The following values are all machine-learning estimates of the named functional's results, rather than calculations or measurements. Some random noise has been added.

Entry for a complex of Ga replacing Al and an Au interstitial defect (Ga_Al–Au_i) in AlAs: surrogate HSE complex binding energy for neutral pair from neutral constituents (positive if bound) = -0.1 eV.
Surrogate HSE predicts the complex binding energy (positive means attraction) for neutral defects for Ru_i-C_O in cubic scandium sesquioxide (Ia-3, cubic) to be 4.6 eV.
We report the surrogate HSE binding energy (positive if they attract) (between neutral defects) for a Re dopant on a Be site neighboring a Re dopant on a Be site in bromellite (beryllium oxide) as 2.0 eV.
If surrogate HSE is used for a pair made of a Sc interstitial and Sr on the La site in A-lanthanum sesquioxide, the resulting Eb (neutral defects, isolated defects minus complex) is about 4.6 eV.
Question: For Ge on Sn's site next to Pt on Sn's site in rutile SnO2 (P42/mnm), what is the binding energy of the complex (neutral defects, isolated defects minus complex) in surrogate HSE? Answer: about 0.17 eV.
Modelling C on N's site next to interstitial B in h-BN (P63/mmc) with surrogate HSE, one finds that the complex binding energy (positive means attraction) for neutral pair from neutral constituents is 4.7 eV.
In surrogate HSE, the pair binding energy (energy of the isolated neutral defects minus that of the neutral pair) associated with monolayer MoTe2 with one Cr atom in place of a host Te atom sitting right next to S at a site normally held by Mo is about 2.6 eV.
Note on a N vacancy defect adjacent to a N interstitial in β-silicon nitride: binding energy (positive if they attract) (between neutral defects) with surrogate HSE is about 9.2 eV.
As for S on O's site next to interstitial B in hexagonal La2O3 (P-3m1), the association energy (neutral defects, energy cost of separating the pair) with surrogate HSE comes out at 0.9 eV.
Note on a Hf–S defect pair (Hf_Y–S_O) in cubic yttrium oxide (Ia-3): binding energy E_b (positive means attraction) for neutral defects with surrogate HSE is about 0.31 eV.
When Mn on Hf's site next to interstitial W in HfSiO4 (I41/amd) is treated with surrogate HSE, the complex binding energy (neutral pair from neutral constituents, > 0 is attractive) is 9.4 eV.
